Estimates, from a fitted model

Columns: ML-estimated thermal conductivity [W/(m K)]; ML-estimated enthalpy of formation ΔH_f [eV atom⁻¹]; ML-estimated Debye θ [K]; ML-estimated volume per atom [Å³]
ZrCdSe$_{3}$: 1.20, -1.17, 210, 25
GaTe2Sb: 1.19, -0.29, 200, 30
TlKSe$_{2}$O$_{8}$: 1.86, -1.02, 220, 15.2
In$_{3}$Mg$_{2}$Li$_{12}$Br$_{25}$: 0.61, -1.58, 180, 26
Sn3H6C10O14: 1.89, -0.91, 270, 11.9
GdY: 9.1, -0.09, 200, 33
W$_{3}$Rb$_{4}$Cs$_{2}$Br$_{18}$: 0.69, -1.30, 120, 34
WNBr$_{0.525}$Cl$_{0.175}$: 10.6, -0.52, 230, 16.7
K$_{0.9}$Li$_{0.1}$F: 3.13, -2.97, 340, 18.1
AgSr$_{2}$SbS$_{5}$: 0.68, -1.19, 240, 24
Eu2MgSnSe6: 0.97, -1.38, 200, 26
Ni$_{2}$Hf$_{3}$Sb$_{4}$: 7.2, -0.67, 280, 21
MgBaSiO$_{4}$: 2.15, -3.34, 430, 14.2
MoCl$_{6}$: 1.47, -0.88, 170, 26
NaInS$_{1.73}$Se$_{0.27}$: 1.24, -1.07, 280, 22
Pb$_{0.52}$Sn$_{0.48}$S: 0.52, -0.53, 200, 25
Co$_{2}$LaS$_{2}$: 5.2, -1.14, 360, 16.7
PdCO$_{3}$: 8.7, -1.14, 360, 11.2
Mo5P3: 14.0, -0.53, 460, 14.2
Sn$_{0.74}$Sb$_{0.26}$ [R$\bar{3}$m]: 23.7, -0.07, 180, 28
In$_{2}$Li$_{6}$K$_{3}$I$_{15}$: 0.448, -1.23, 120, 37
Te2O5F2 [P-421c]: 4.21, -1.25, 300, 13.7
Na6Tl2Ga2MoO10: 1.18, -1.85, 290, 15.4
Ru$_{0.9}$Ir$_{0.1}$O$_{1.95}$: 26.4, -1.07, 540, 10.4